Estimates from a network trained on simulations for known or invented materials (not calculations).

Within ML-r²SCAN+rVV10 with HSE06 band edges, the Cmcm ZrGe2(010)/Pnma ThS2(011) interface (remark: this method failed a lab check) is found to have an electron barrier of -0.06 eV. the Pnnm Zr2Se(010)/R-3m SmSI(0001) interface was studied in ML-r²SCAN+rVV10 with HSE06 band edges (remark: this method failed a lab check; 4f levels left out), where its electron barrier equals 0.33 eV. the C2/m NbTe2(10-1)/Fddd RuAl2(101) interface was studied in ML-r²SCAN+rVV10 with HSE06 band edges (remark: this method failed a lab check), where its electron barrier equals 0.72 eV. the Pm-3n Nb3Te(110)/Cc Ga2Se3(010) interface was studied in ML-r²SCAN+rVV10 with HSE06 band edges (remark: this method failed a lab check), where its electron barrier equals 0.86 eV. Within ML-r²SCAN+rVV10 with HSE06 band edges, the P63/mmc Ti(0001)/Pnma Ba3GeO(010) interface (remark: this method failed a lab check) is found to have an electron barrier of 0.53 eV. Within ML-r²SCAN+rVV10 with HSE06 band edges, the Pm-3m RuAl(100)/P-3m1 HfS2(0001) interface (remark: this method failed a lab check) is found to have an electron barrier of 0.28 eV. the Im-3m Ir3Ge7(110)/Fd-3m Gd2Sn2O7(110) interface was studied in ML-r²SCAN+rVV10 with HSE06 band edges (remark: this method failed a lab check; 4f levels left out), where its electron barrier equals 1.37 eV. Within ML-r²SCAN+rVV10 with HSE06 band edges, the Fm-3m Al(111)/F-43m GaAs(111)B interface, lattice match 2 (remark: this method failed a lab check) is found to have an electron barrier of 0.92 eV. the Fd-3m LaNi2(110)/R-3m Ca2AsI(0001) interface was studied in ML-r²SCAN+rVV10 with HSE06 band edges (remark: this method failed a lab check), where its electron barrier equals 0.70 eV. Within ML-r²SCAN+rVV10 with HSE06 band edges, the P6/mmm YGa2(0001)/P63/mmc MoS2(0001) interface, lattice match 2 (remark: this method failed a lab check) is found to have an electron barrier of 0.50 eV. Within ML-r²SCAN+rVV10 with HSE06 band edges, the P6/mmm BaAg5(11-21)/P4/nmm WO3(001) interface (remark: this method failed a lab check) is found to have an electron barrier of -0.74 eV. Within ML-r²SCAN+rVV10 with HSE06 band edges, the Fm-3m Cu(100)/R-3m AgScO2(01-12) interface (remark: this method failed a lab check) is found to have an electron barrier of 1.27 eV.